Fr12K2Cd3AsP7 (Cm) | ML-HSE06 | estimated direct band gap: 0.97 eV
Na2LiNpI6 (Pmna) | ML-r2SCAN+rVV10 | ΔE to next VB (same spin): 0.002 eV